Predictions of a model fitted to DFT for possibly hypothetical materials.

β-Al1.5Ga0.5O3/β-Al1.25In0.5Ga0.25O3 interface, strained to β-Ga2O3 (010) by an ML model of a dielectric-dependent hybrid + spin-orbit coupling (remark: this method failed a lab check) → CBM of the second layer relative to the first layer -1.08 eV
V12Ga8Si3C7 (space group P-4m2) by ML-r2SCAN → predicted E_gap 0.00 eV
LaTa/a-SiO2 by ML-r2SCAN (remark: a learned potential made the glass; this method failed a lab check) → effective work function of the metal on the dielectric 3.10 eV
Mn3O2(AsO3) (space group Pbam) by ML-r2SCAN+U and HSE06 → static relative permittivity 11.9
Ni3ZrO5 (space group P3) by ML-r2SCAN+U → effective mass of electrons 7.3 m_0
CaGa2As2 (210) surface (space group P2/m) by an ML model of the study of adsorption in HSE06 (starting from r2SCAN's structures) → HSE06-calculated sulfur adsorption energy ΔE_S -0.56 eV
amorphous Zn87In7Al6 oxide by ML-r2SCAN (remark: a learned potential made the glass) → static k value 12.2
Bi(0001)/ThO2(110) (fluorite type) by ML-r2SCAN+rVV10 (remark: this method failed a lab check) → work of separation (WoS) 0.39 J/m^2